compound, space group, system, method, IP [eV]
Nb1 O4 Rb1 Tl2, No. 44, (010)-oriented surface, ML-DFT (r2SCAN), 5.34